# Neural-network predictions for materials that may not exist

Compound; Functional; Remark; Result
HfSi2 on top of H-terminated diamond(110); ML-r2SCAN with HSE06 band edges; this method failed a lab check; Schottky barrier height for electrons 4.78 eV
bilayer Bi2Se3; ML-r2SCAN+rVV10; this method failed a lab check; reversible work of separation per unit interface area 0.287 J/m2